Estimated by a model fitted to DFT

With surrogate r2SCAN+rVV10, we obtain for the cubic NbIr3 (111)/rhombohedral Sr3V2O8 (0001) interface (remark: this method failed a lab check: work of separation) a work of separation of 1.28 J/m². With surrogate r2SCAN+rVV10, we obtain for the cubic TmIn3 (100)/cubic TbMg (110) interface a work of separation of 1.99 J/m². With surrogate r2SCAN+rVV10, we obtain for the cubic YZn (111)/trigonal MgBe2N2 (0001) interface (remark: this method failed a lab check: work of separation) a work of separation of 1.22 J/m². Calculations on the cubic Yb (111)/orthorhombic Ag3PS4 (010) interface with surrogate r2SCAN+rVV10 (remark: this method failed a lab check: work of separation) yield a work of separation of 2.24 J/m². Calculations on the cubic ScNi2 (100)/monoclinic ZnSiO3 (110) interface with surrogate r2SCAN+rVV10 (remark: this method failed a lab check: work of separation) yield a work of separation of 2.48 J/m². Calculations on the hexagonal Ti2AlC (0001)/cubic CuS2 (100) interface with surrogate r2SCAN+rVV10 yield a work of separation of 5.26 J/m². Calculations on Cmcm Fe3Al2Si4(001) on P63/mmc Mg(10-10) with surrogate r2SCAN+rVV10 yield a work of separation of 2.07 J/m². With surrogate r2SCAN+rVV10, we obtain for the cubic BaSnO3 (100)/tetragonal GeO2 (110) interface a work of separation of 1.21 J/m².